# Machine-learning estimates for possibly hypothetical materials (not calculations)

amorphous Sb-Si-As (41 at.% Si and 18 at.% As, balance Sb) | ML-r2SCAN+rVV10 (remark: a learned potential made the glass) | density ρ: 4.75 g/cm³